Rough figures, taken from calculations and perturbed at random

monoclinic HfO2 in P21/c, nearest-neighbor pair of an extra, interstitial N atom and Si on the Hf site / approximate HSE06 (remark: the host may rearrange around Si_Hf–N_i(-3)) / -1/-3 transition level relative to the CBM (downward): 2 eV
4H-SiC, Al_Si substitutional defect directly beside the Sc-on-Si substitution / approximate HSE06 / energy of the -1/-2 transition below the conduction band bottom: 1.79 eV